Estimated by a model fitted to DFT

Calculations on a nearest-neighbor Be_Si–N_C pair in 3C-silicon carbide with ML-HSE06 hybrid DFT yield a pair binding energy (Be_Si′′ + N_C^• ⇌ (Be_Si–N_C)′, > 0 is attractive) of 1.79 eV.

With ML-estimated HSE06 hybrid DFT, we obtain for a nearest-neighbor K_Hf–V_O pair in monoclinic hafnium oxide a pair binding energy (K_Hf′′′ + V_O^× ⇌ (K_Hf–V_O)′′′, > 0 is attractive) of 0.72 eV.